compound  space group  case  theory  remark  result
NaScSi  P4/nmm  at 300 K  ML-r²SCAN  -  cutoff frequency for 90% of the phonon heat transport 218 cm-1
Al2CuAg3Te3S2  P-1, #2  Ag vacancy defect, in the growth limit that most favours this defect  ML-r2SCAN+rVV10 with HSE06 band edges  further charges may be stable  formation energy (charge 0, Fermi level at VBM) 0.6 eV
BaBiO2F  P21/m, #11  temperature: 300 K  ML-r²SCAN  -  median free path of the heat carriers 12 nm
Mg4ZnAg2Au  R-3m, #166  -  ML-r²SCAN  -  imaginary part of the dielectric constant due to interband transitions at 0.5 eV 49
Sr3OTe2  Pnma  -  ML-r2SCAN+rVV10  -  predicted smallest same-k valence-to-conduction gap with SOC 2.2 eV
K2YBiS4  P1, #1  -  ML-r2SCAN+rVV10 shifted to the HSE06 gap  -  lowest photon energy with direct absorption coefficient α_dir ≥ 10 μm⁻¹ 3.4 eV
Hf4Fe2SbAs  P21/c, #14  -  ML-r²SCAN  -  max. plasma freq. 2.3 eV
GeH2I2  C2/m, #12  -  ML-r2SCAN + SOC  -  spin splitting of the valence band 0.0 meV
Ca2La4Al3Zn6Ga3  P4/mmm, #123  -  ML-r²SCAN  -  imaginary part of the dielectric constant due to interband transitions at 3 eV 11
NaAuO2  P21/c, #14  -  ML-HSE06  -  mean atomic volume 14 Å³ per atom
KRb3Au4I16  Pm  -  ML-r2SCAN and r2SCAN+rVV10  -  highest infrared-active longitudinal optical mode frequency 191 cm-1
LiBeAl3N4  I41/a, #88  -  ML-r²SCAN  -  m_h* (ab plane) 2.4 mₑ